Surrogate-model predictions

Q: What does ML-predicted HSE give for the complex formed by a Si monovacancy and Si-site Ca in alpha-quartz silicon(IV) oxide [P3_221] (remark: shallow levels aren't counted)?
A: The trap level Et − Ev (−4/−6) is 6.42 eV.

Q: What does ML-predicted HSE give for the complex formed by a Co interstitial defect and Zr-site Si in monoclinic zirconium(IV) oxide [P2_1/c] (remark: shallow levels aren't counted)?
A: The trap level Et − Ev (+4/+3) is 0.03 eV.

Task: estimate the ML-estimated HSE result for the complex formed by Hf-site Fe and Hf-site B in o-hafnium(IV) oxide [Pca2_1] (remark: shallow levels aren't counted).
Answer: trap level Et − Ev (−2/−3) 3.48 eV

Q: What does surrogate HSE give for the complex formed by a C interstitial defect and Cu-site Al in cuprite red copper oxide (remark: shallow levels aren't counted)?
A: The trap level Et − Ev (+1/0) is 0.79 eV.

Task: estimate the ML-estimated HSE result for the complex formed by a Ga monovacancy and Ga-site Re in monoclinic gallium sesquioxide (remark: shallow levels aren't counted).
Answer: trap level Et − Ev (+1/0) 1.7 eV

Q: What does surrogate HSE give for Ca on Hf's site next to N on O's site in HfZrO4 [Pc] (an ordered alloy) (remark: shallow levels aren't counted)?
A: The trap level Et − Ev (+1/0) is 2.16 eV.

Task: estimate the ML-estimated HSE result for the complex formed by Si-site N and Si-site Co in zinc blende Si0.5Ge0.5 (compositionally ordered alloy) (remark: shallow levels aren't counted).
Answer: trap level Et − Ev (+1/0) 0.12 eV

Task: estimate the ML-HSE result for the complex formed by Zn-site Y and In-site Fe in indium gallium zinc oxide [P2/m] (compositionally ordered alloy) (remark: shallow levels aren't counted).
Answer: trap level Et − Ev (+1/0) 2.21 eV

Q: What does estimated HSE give for the complex formed by a Na interstitial defect and Ga-site Si in zinc blende gallium monoarsenide [F-43m] (remark: shallow levels aren't counted)?
A: The trap level Et − Ev (+2/0) is 1.21 eV.

Task: estimate the ML-HSE result for Ti on Ge's site next to interstitial C in diamond-cubic Ge [Fd-3m] (remark: shallow levels aren't counted).
Answer: trap level Et − Ev (0/−1) 0.67 eV

Q: What does surrogate HSE give for the complex formed by a Cu interstitial defect and O-site C in bixbyite diindium trioxide (remark: shallow levels aren't counted)?
A: The trap level Et − Ev (+7/+5) is 0.83 eV.

Task: estimate the ML-estimated HSE result for the complex formed by a Mn interstitial defect and a substitutional As impurity in diamond cubic elemental silicon (remark: shallow levels aren't counted).
Answer: trap level Et − Ev (+1/0) 0.86 eV

Task: estimate the surrogate HSE result for the complex formed by a F interstitial defect and Ge-site In in hexagonal germanium(IV) oxide (remark: shallow levels aren't counted).
Answer: trap level Et − Ev (0/−1) 1.85 eV

Task: estimate the ML-predicted HSE result for F on Te's site next to W on Cd's site in zinc-blende CdTe [F-43m] (remark: shallow levels aren't counted).
Answer: trap level Et − Ev (+2/+1) 0.61 eV

Task: estimate the ML-estimated HSE result for the complex formed by a Ni interstitial defect and a Cu interstitial defect in wurtzite gallium mononitride [P6_3mc] (remark: shallow levels aren't counted).
Answer: trap level Et − Ev (+2/+1) 1.28 eV

Q: What does ML-estimated HSE give for the complex formed by Mo-site Zn and Mo-site La in molybdenite (moly disulfide) [P6_3/mmc] (remark: shallow levels aren't counted)?
A: The trap level Et − Ev (0/−1) is 0.41 eV.

Q: What does ML-HSE give for Hf on Sc's site next to a vacancy of O in cubic Sc2O3 [Ia-3] (remark: shallow levels aren't counted)?
A: The trap level Et − Ev (+1/0) is 4.91 eV.

Task: estimate the ML-predicted HSE result for the complex formed by a Fe interstitial defect and Zn-site Li in zincite (zinc monoxide) (remark: shallow levels aren't counted).
Answer: trap level Et − Ev (+1/0) 2.03 eV

Q: What does estimated HSE give for the complex formed by O-site S and Ti-site Ca in anatase titanium(IV) oxide (remark: shallow levels aren't counted)?
A: The trap level Et − Ev (+4/+2) is 1.96 eV.

Task: estimate the estimated HSE result for the complex formed by a Cu interstitial defect and a Cu interstitial defect in wurtzite beryllium monoxide (remark: shallow levels aren't counted).
Answer: trap level Et − Ev (0/−1) 8.27 eV

Task: estimate the ML-estimated HSE result for Br on O's site next to interstitial Cu in alpha-Al2O3 [R-3c] (remark: shallow levels aren't counted).
Answer: trap level Et − Ev (+4/+3) 0.54 eV

Q: What does surrogate HSE give for the complex formed by Sn-site Si and Sn-site Sc in tetragonal rutile tin(IV) oxide (remark: shallow levels aren't counted)?
A: The trap level Et − Ev (0/−1) is 1.22 eV.

Q: What does surrogate HSE give for the complex formed by a Ni interstitial defect and Se-site Cl in 2H-tungsten(IV) selenide (remark: shallow levels aren't counted)?
A: The trap level Et − Ev (+2/+1) is 0.3 eV.

Q: What does ML-predicted HSE give for the complex formed by Si-site Ti and Hf-site Sn in hafnium(IV) silicate [I4_1/amd] (remark: shallow levels aren't counted)?
A: The trap level Et − Ev (+1/0) is 0.22 eV.